Estimated by a model fitted to DFT

Within ML-estimated r2SCAN+rVV10, a film of SrMg₂As₂(0001) on Na₃As(0001) is found to have an interfacial work of separation of 0.65 J/m2.